Calculated results with some random noise added

compound; system; functional; remark; result
cadmium telluride; interstitial Sb diffusion, triply positive; approximate HSE06; -; migration barrier (in all three dimensions) 0.03 eV
germanium; interstitial Ga diffusion, singly positive; approximate r2SCAN; -; migration barrier (in all three dimensions) 1.17 eV
anatase titania; interstitial P diffusion, net charge +5; approximate r2SCAN; -; migration barrier (in all three dimensions) 2.54 eV
bulk 2H-tungsten disulphide; interstitial vanadium diffusion, doubly positive, unpaired electrons: 3; approximate r2SCAN; r2SCAN's barrier changed by -0.15 eV from the smaller supercell to the larger, so it may not be converged in the cell's size; migration barrier (within the (0 0 1) plane) 1.21 eV